ML estimates for possibly hypothetical materials (not simulated directly)

Q: What does ML-r2SCAN give for LaMn₇Al₂SiGe₆ in P4/nmm?
A: The average sound speed v_avg is 3.54 km s⁻¹.

Q: What does ML-HSE06 give for the (101̄1) face of Na₂Pb(OH)₆ in R3̄ (from the bulk band edges)?
A: The CBM depth below vacuum is 3.24 eV.